These calculated values have been blurred a little, so none is exact

We ran approximate HSE on titanium-vacancy-assisted migration of titanium-site tantalum in anatase TiO2 (charge state -3) (remark: The r2SCAN search in 96 sites also met a path whose top is at only about 2.3 eV) and found that its migration barrier (along [1 0 0]) is 3.1 eV.
We ran approximate r²SCAN on diffusion of interstitial chromium in monoclinic HfO2 (charge state +3, unpaired electrons: 3) and found that its migration barrier (along [1 0 1]) is 2.7 eV.
When diffusion of interstitial nitrogen in α-quartz GeO2 (charge state -1) is calculated with approximate r²SCAN, the migration barrier (in all three dimensions) is 1.92 eV.
We ran approximate HSE on Mo migration by the interstitial mechanism in SrTiO3 [I4/mcm] (tetragonal, charge +6) (remark: In r2SCAN a form with the displaced host atom further from the guest, or the host further rearranged, lies up to 0.1 eV below the lowest compact form) and found that its migration barrier (in all three dimensions) is 3.23 eV.